Machine-learning estimates, not calculations

formula & method & remark & result \\
\hline
orthorhombic ScGe2 (001) covered by orthorhombic ScSi (010) & ML-predicted r2SCAN+rVV10 & - & work of interfacial separation 2 J m⁻² \\
Hf(0001) on TaSi2(11−21) (C40 structure) & ML-predicted r2SCAN+rVV10 & this method has passed no lab check, and failed one on pairs that react & work of separation (WoS) 4.5 J m⁻² \\
Im-3m Nb(110) on Fd-3m MgAl2O4(110) & ML-predicted r2SCAN+rVV10 & this method failed a lab check: work of separation & work of interfacial separation 2 J m⁻² \\
cubic CaS (100) covered by rhombohedral ZnSnF6 (01-12) & ML-predicted r2SCAN+rVV10 & - & work of interfacial separation 0.5 J m⁻² \\
orthorhombic SnS (100) covered by β-Co (111) & ML-predicted r2SCAN+rVV10 & this method failed a lab check: work of separation & work of interfacial separation 1.7 J m⁻² \\
P63/mmc V2GaC(10-10) on Fm-3m TiN(100) & ML-predicted r2SCAN+rVV10 & - & work of interfacial separation 1.1 J m⁻² \\
tetragonal Zr2Ni (110) covered by tetragonal CoPt (001) & ML-predicted r2SCAN+rVV10 & - & work of interfacial separation 5.1 J m⁻² \\
hexagonal Cd (0001) covered by face-centered cubic Rh (111) & ML-predicted r2SCAN+rVV10 & - & work of interfacial separation 2.8 J m⁻² \\
tetragonal Mo5Si3 (101) covered by tetragonal FePd (101) & ML-predicted r2SCAN+rVV10 & - & work of interfacial separation 3.9 J m⁻² \\
trirutile-type MgTa2O6 (100) covered by orthorhombic KAs (001) & ML-predicted r2SCAN+rVV10 & - & work of interfacial separation 0.6 J m⁻² \\
hexagonal SrAs (10-10) covered by wurtzite-stannite Cu2CdSiSe4 (010) & ML-predicted r2SCAN+rVV10 & - & work of interfacial separation 0.9 J m⁻² \\
Pa-3 PdSb2(111) on Im-3m Ta(111) & ML-predicted r2SCAN+rVV10 & - & work of interfacial separation 4.2 J m⁻² \\
tetragonal Ti3Ge (101) covered by fcc Cu (111) & ML-predicted r2SCAN+rVV10 & - & work of interfacial separation 3.2 J m⁻² \\
tetragonal WB (001) covered by orthorhombic Hf3AlN (010) & ML-predicted r2SCAN+rVV10 & - & work of interfacial separation 4.7 J m⁻² \\
Li2O (110) covered by Mg (0001) & ML-predicted r2SCAN+rVV10 & this method failed a lab check: a work of adhesion's change between two substrates & work of separation (WoS) 0.8 J m⁻² \\
cubic CuBr (111)A covered by tetragonal WSi2 (110) & ML-predicted r2SCAN+rVV10 & this method failed a lab check: work of separation & work of interfacial separation 1.4 J m⁻² \\